Neither calculated nor measured, every value below is a machine-learned model's estimate of what the named method would find. Some random noise has been added.

Based on surrogate HSE06, the pair binding energy for neutral pair from neutral constituents (positive means attraction) for the gold–antimony complex (AuZr–SbZr) in monoclinic ZrO2 (P2_1/c) is estimated at 3.6 eV.
For Pt on N's site next to interstitial Mn in Si2N2O (Cmc21), the binding energy (positive if they attract) (between neutral defects) expected from surrogate HSE06 is about 2.9 eV.
With exchange and correlation described by surrogate HSE06, the binding energy (positive if they attract) (between neutral defects) for S incorporated on the O sublattice neighboring Cl incorporated on the O sublattice in zircon-type hafnium orthosilicate is -0.17 eV.
Density functional theory with surrogate HSE06 puts the pairing energy for neutral pair from neutral constituents (positive means attraction) for C on O's site next to interstitial Co in rutile SnO2 (P42/mnm) at 3.0 eV.
Within the surrogate HSE06 approximation, the pair binding energy for neutral pair from neutral constituents (isolated defects minus complex) for P on O's site next to Se on O's site in HfSiO4 (I41/amd) takes the value 0.7 eV.
Note on a complex of tellurium at the oxygen position and a boron interstitial in α-stannous oxide: binding energy (positive if they attract) (between neutral defects) with surrogate HSE06 is 0.19 eV.
The value we adopt for the surrogate HSE06 Eb (positive = bound) for neutral pair from neutral constituents of the F–Mn complex (F(O)–Mn(In)) in cubic indium oxide is -0.04 eV.
With the surrogate HSE06 functional, the association energy for neutral pair from neutral constituents (positive = bound) for a defect pair of copper at an interstitial site and manganese at an interstitial site in zinc-blende ZnSe works out to about 1.1 eV.
Here the complex binding energy for neutral pair from neutral constituents (positive if bound) for a Sb_Ga-Co_Ga pair in GaN is given by surrogate HSE06 as about 0.9 eV.
For the nitrogen-zirconium pair (N_F–Zr_Ca) in fluorite calcium fluoride, surrogate HSE06 gives the binding energy (positive if they attract) (between neutral defects) as about 6.0 eV.
Going by surrogate HSE06, the binding energy of the complex (energy released on pairing) for neutral pair from neutral constituents for Se on N's site next to W on B's site in BN (F-43m) should be about -0.3 eV.
